Machine-learning estimates, not calculations

With estimated r2SCAN+rVV10, we obtain for a film of magnesium bromide (0001) on copper scandium oxide (10-10) a work of separation per unit area of 0.2 J/m^2.

With estimated r2SCAN+rVV10, we obtain for a film of tantalum dioxide (100) on magnesium niobate (100) (remark: this method failed a lab check: work of separation) a work of separation per unit area of 0.9 J/m^2.

With estimated r2SCAN+rVV10, we obtain for P63/mmc Cd(10-11) on P21/c Co2Al9(101) a work of separation per unit area of 2 J/m^2.

Calculations on a film of Pd7Se2(001) on germanium(110) with estimated r2SCAN+rVV10 (remark: this method failed a lab check: work of separation) yield a work of separation per unit area of 2.4 J/m^2.

With estimated r2SCAN+rVV10, we obtain for a film of tin(100) on potassium aurate (001) (remark: this method failed a lab check: work of separation) a work of separation per unit area of 0.3 J/m^2.

Calculations on a film of Ti4O5(101) on SrHg(110) with estimated r2SCAN+rVV10 yield a work of separation per unit area of 1.7 J/m^2.

Calculations on a film of titanium dioxide (101) (I4_1/amd) on calcium pyrotantalate (110) with estimated r2SCAN+rVV10 yield a work of separation per unit area of 1.1 J/m^2.

Calculations on a film of cubic cadmium selenide (111)A on magnesium iodide (0001) with estimated r2SCAN+rVV10 yield a work of separation per unit area of 0.2 J/m^2.

Calculations on a film of hexagonal yttrium disilicide (11-20) on lead metaantimonate (10-11) with estimated r2SCAN+rVV10 (remark: this method failed a lab check: work of separation) yield a work of separation per unit area of 1.8 J/m^2.

Calculations on a film of cesium fluoride (100) on cesium hydride (100) with estimated r2SCAN+rVV10 yield a work of separation per unit area of 0.2 J/m^2.

Calculations on a film of holmium(0001) on sodium(110) with estimated r2SCAN+rVV10 yield a work of separation per unit area of 1 J/m^2.

With estimated r2SCAN+rVV10, we obtain for a film of LaRu2(111) on HoRh(111) a work of separation per unit area of 3.1 J/m^2.

Calculations on a film of nickel antimonide (10-11) on BST50(110) [perovskite (100)] with estimated r2SCAN+rVV10 (remark: this method failed a lab check: work of separation) yield a work of separation per unit area of 1.5 J/m^2.

With estimated r2SCAN+rVV10, we obtain for a film of SrN2O6(110) on RbNdO2(10-14) a work of separation per unit area of 0.7 J/m^2.

With estimated r2SCAN+rVV10, we obtain for I-42m Cu2ZnSiTe4(110) on I-42d AgAlSe2(101) a work of separation per unit area of 0.5 J/m^2.

Calculations on a film of HoTl(111) on beryllium(0001) with estimated r2SCAN+rVV10 yield a work of separation per unit area of 2.2 J/m^2.

Calculations on a film of magnesium stannide (110) on beryllium oxide (11-20) with estimated r2SCAN+rVV10 yield a work of separation per unit area of 0.4 J/m^2.

With estimated r2SCAN+rVV10, we obtain for a film of ruthenium dioxide (110) on PtSb(10-10) a work of separation per unit area of 1.1 J/m^2.

Calculations on a film of lutetium(0001) on tantalum diantimonide (10-1) with estimated r2SCAN+rVV10 yield a work of separation per unit area of 2.5 J/m^2.

With estimated r2SCAN+rVV10, we obtain for a film of cubic germanium telluride (100) on barium indate (100) a work of separation per unit area of 1.6 J/m^2.

With estimated r2SCAN+rVV10, we obtain for a film of holmium(10-11) on hexagonal gallium nitride (10-10) (remark: this method failed a lab check: work of separation) a work of separation per unit area of 3 J/m^2.

Calculations on a film of Hf3Si2(110) on Cu2SnTe3(010) with estimated r2SCAN+rVV10 yield a work of separation per unit area of 2.6 J/m^2.

With estimated r2SCAN+rVV10, we obtain for a film of β-Co(100) on titanium trisulfide (10-1) (remark: this method failed a lab check: work of separation) a work of separation per unit area of 2.4 J/m^2.

With estimated r2SCAN+rVV10, we obtain for a film of niobium diboride (11-20) on Y3Ge4(001) a work of separation per unit area of 3 J/m^2.